Estimates, from a fitted model

Columns: ML-estimated band gap energy [electronvolts]; ML-estimated energy of formation [eV/atom]; ML-estimated Debye temperature [K]
Rb2HgC4S4: 2.98, -0.25, 156
PtSe: 0.76, -0.32, 192
Mg0.01Cd0.99Se: 1.80, -0.74, 181
CaBiBO4 (Pnma): 3.63, -2.42, 345
CsPTa2O7: 3.75, -2.79, 346
InSrAsSe: 1.27, -1.14, 227
Mg2.92O0.08Sb2: 0.80, -0.55, 231
Al0.58Ga0.42N: 4.71, -1.27, 769
CuP2Se6Yb: 1.23, -0.65, 174
InP0.6Sb0.4: 0.60, -0.25, 247
KB3As2S10: 2.75, -0.51, 233
Ba2Cr2S2O11: 3.08, -2.36, 360
K0.2Na1.8MnSn3O8: 2.60, -2.01, 441
Sc0.6In0.4PO4: 5.18, -2.88, 563
Ba0.15Ti2Sr0.85O5: 3.36, -3.38, 521
LiCdAsSe3: 1.82, -0.61, 193
Rb3Zr2AsS11 (Cc): 2.28, -1.16, 219
Dy2Bi3S3I3Cl6: 1.77, -1.32, 153
Ti0.4Al2.6O4 (Fd-3m): 3.62, -3.36, 851
In7Sb3As4: 0.13, -0.21, 223
ZrTl2PbS3.95Se0.05: 1.43, -0.95, 185
CuSnS2: 1.22, -0.46, 255
Cs2Cd0.12Hg5.88S7: 1.62, -0.54, 146
BaNb2Bi2S9: 1.26, -0.95, 230
Rb2AgBiCl6: 2.67, -1.48, 164
Sb3ClO4: 3.12, -1.41, 230
Ba2YBiTe5: 1.01, -1.38, 173
ZnNdPN3: 2.95, -1.05, 495
LiAl(GeS3)2: 3.37, -0.88, 302
Ti0.25Y0.75FeCl3: 1.75, -1.83, 232
Li2VAgS4 (Fddd): 1.64, -0.94, 232
CsNb3(InO3)4: 3.16, -2.34, 335